Surrogate-model predictions

Ni3N(10-11) grown on FeAl6(100); ML-estimated r²SCAN+rVV10; work of separation (WoS) 4.44 J/m2
Al(110) grown on MnSb(10-11); ML-estimated r²SCAN+rVV10; work of separation (WoS) 1.95 J/m2
TiRe(110) grown on Sr2GeSe4(100); ML-estimated r²SCAN+rVV10 (remark: this method failed a lab check: work of separation); work of separation (WoS) 1.52 J/m2
V2AlC(0001) grown on Ba3SiO5(110); ML-estimated r²SCAN+rVV10 (remark: this method failed a lab check: work of separation); work of separation (WoS) 1.92 J/m2